## Ag2FeZn3Ga2S8 in R-3, No. 148, Ni-for-Zn substitution, in the growth that favours it most
ML-r2SCAN with HSE06 band edges results
remark: further charges may be stable
formation energy in the 0 charge state with the Fermi level at the valence band maximum: 0.24 eV

## CdPdF6 in R-3, No. 148, F vacancy defect, in the growth that favours it most
ML-r2SCAN with HSE06 band edges results
remark: further charges may be stable
formation energy in the 0 charge state with the Fermi level at the valence band maximum: 1.06 eV

## YF3 in Pnma, S on F's site, in the growth that favours it most
ML-r2SCAN with HSE06 band edges results
remark: further charges may be stable
formation energy in the 0 charge state with the Fermi level at the valence band maximum: 2.82 eV

## MgBeTe2 in I-42d, No. 122, Mg antisite on the Be site, in the growth that favours it most
ML-r2SCAN with HSE06 band edges results
remark: further charges may be stable
formation energy in the 0 charge state with the Fermi level at the valence band maximum: 0.12 eV

## Sc2GeSe4 in Fd-3m, No. 227, As-for-Se substitution, in the growth that favours it most
ML-r2SCAN+rVV10 with HSE06 band edges results
remark: further charges may be stable
formation energy in the 0 charge state with the Fermi level at the valence band maximum: 1.36 eV

## Ge(TeO3)2 in P21/c, F on O's site, in the growth that favours it most
ML-r2SCAN with HSE06 band edges results
remark: further charges may be stable
formation energy in the 0 charge state with the Fermi level at the valence band maximum: 1.18 eV

## K2ZnSiTe4 in C2/c, No. 15, vanadium-for-Si substitution, in the growth that favours it most
ML-r2SCAN with HSE06 band edges results
remark: further charges may be stable
formation energy in the 0 charge state with the Fermi level at the valence band maximum: 0.52 eV

## Ca5Ga2As6 in Pbam, C on As's site, in the growth that favours it most
ML-r2SCAN+rVV10 with HSE06 band edges results
remark: further charges may be stable
formation energy in the 0 charge state with the Fermi level at the valence band maximum: 3.17 eV

## CaAl2Te4 in P4/nbm, Mn on Al's site, in the growth that favours it most
ML-r2SCAN+rVV10 with HSE06 band edges results
remark: further charges may be stable
formation energy in the 0 charge state with the Fermi level at the valence band maximum: 0.79 eV

## BiSbO4 (bismuth antimonate) in C2/c, No. 15, Si-for-Sb substitution, in the growth that favours it most
ML-r2SCAN with HSE06 band edges results
remark: further charges may be stable
formation energy in the 0 charge state with the Fermi level at the valence band maximum: 3.26 eV

## Bi12SiO20 in I23, P on Si's site, in the growth that favours it most
ML-r2SCAN with HSE06 band edges results
remark: further charges may be stable
formation energy in the 0 charge state with the Fermi level at the valence band maximum: 0.83 eV

## MoSe2 (molybdenum diselenide) in R3m, No. 160, vanadium-for-Se substitution, in the growth that favours it most
ML-r2SCAN+rVV10 with HSE06 band edges results
remark: further charges may be stable
formation energy in the 0 charge state with the Fermi level at the valence band maximum: 2.47 eV

## In2AlSb3 in I-4m2, No. 119, C-for-Sb substitution, in the growth that favours it most
ML-r2SCAN+rVV10 with HSE06 band edges results
remark: further charges may be stable
formation energy in the 0 charge state with the Fermi level at the valence band maximum: 2.92 eV

## CaCuP in P63/mmc, Tb on Ca's site, in the growth that favours it most
ML-r2SCAN with HSE06 band edges results
remark: further charges may be stable
formation energy in the 0 charge state with the Fermi level at the valence band maximum: 0.94 eV

## ordered CaSiAs0.5P1.5 in C2, No. 5, P antisite on the As site, in the growth that favours it most
ML-r2SCAN with HSE06 band edges results
remark: further charges may be stable
formation energy in the 0 charge state with the Fermi level at the valence band maximum: 0.00 eV

## ScSb3S6 in R-3m, No. 166, Sc antisite on the Sb site, in the growth that favours it most
ML-r2SCAN+rVV10 with HSE06 band edges results
remark: further charges may be stable
formation energy in the 0 charge state with the Fermi level at the valence band maximum: 0.33 eV

## ordered AgGaTe0.5S1.5 in C2, No. 5, Te antisite on the S site, in the growth that favours it most
ML-r2SCAN+rVV10 with HSE06 band edges results
remark: further charges may be stable
formation energy in the 0 charge state with the Fermi level at the valence band maximum: 0.08 eV

## BaCa2V2O8 in P-1, No. 2, N-for-O substitution, in the growth that favours it most
ML-r2SCAN with HSE06 band edges results
remark: further charges may be stable
formation energy in the 0 charge state with the Fermi level at the valence band maximum: 2.65 eV

## Cu2HgSiTe3S in Cm, No. 8, Cr-for-Si substitution, in the growth that favours it most
ML-r2SCAN+rVV10 with HSE06 band edges results
remark: further charges may be stable
formation energy in the 0 charge state with the Fermi level at the valence band maximum: 1.35 eV

## CaHfS3 in Pnma, Hf vacancy, in the growth that favours it most
ML-r2SCAN with HSE06 band edges results
remark: further charges may be stable
formation energy in the 0 charge state with the Fermi level at the valence band maximum: 2.88 eV

## KNa2P3O9 in P-1, No. 2, N-for-O substitution, in the growth that favours it most
ML-r2SCAN with HSE06 band edges results
remark: further charges may be stable
formation energy in the 0 charge state with the Fermi level at the valence band maximum: 1.96 eV

## Na3Ag3Sb2 in R-3m, Sr on Ag's site, in the growth that favours it most
ML-r2SCAN+rVV10 with HSE06 band edges results
remark: further charges may be stable
formation energy in the 0 charge state with the Fermi level at the valence band maximum: 2.34 eV

## y-yttrium disilicate, F-for-O substitution, in the growth that favours it most
ML-r2SCAN with HSE06 band edges results
remark: further charges may be stable
formation energy in the 0 charge state with the Fermi level at the valence band maximum: 2.50 eV

## pyrochlore lutetium stannate, vanadium-for-Lu substitution, in the growth that favours it most
ML-r2SCAN with HSE06 band edges results
remark: further charges may be stable
formation energy in the 0 charge state with the Fermi level at the valence band maximum: 1.25 eV